Estimates, from a fitted model

For each compound: ML-estimated shear modulus μ [GPa]; ML-estimated total thermal conductivity [W/mK]; ML-estimated polycrystalline bulk modulus [GPa]; ML-estimated formation enthalpy [eV/at.]; ML-estimated Debye θ [K]
Ti3Si0.2Ge0.8C2: 133 34.3 180 -0.90 730
CdH4SO6 [C2/c]: 15.2 1.31 35 -1.33 320
TiZnCe2Sb2: 37.3 1.41 67 -0.89 230
Tb2Se3O12: 28.1 2.63 60 -1.81 320
SrLa2Ga2Te7: 17.9 0.56 36 -1.26 180
RhTi2: 47.6 22.2 170 -0.55 360
cerium monocarbide: 40.4 10.6 90 -0.47 290
Sr2WO4: 68 7.9 150 -2.79 410
Si2MoPt6Pb: 57 7.2 210 -0.48 210
In0.64Ga0.3Fe0.06Sb0.25P0.75: 31.7 3.78 67 -0.29 280
CsCl-type HoCd: 29.5 20.1 62 -0.41 220
Hf0.9Ta0.1: 44.0 14.4 110 -0.05 190
TaNbSc2O8: 79 3.62 190 -3.44 520
TeCl2O6: 9.7 2.34 15 -0.24 200
Ti0.7Zr0.3C0.91: 178 33.6 230 -1.00 820
Zr0.75Pt0.25C0.94: 111 14.9 230 -0.77 500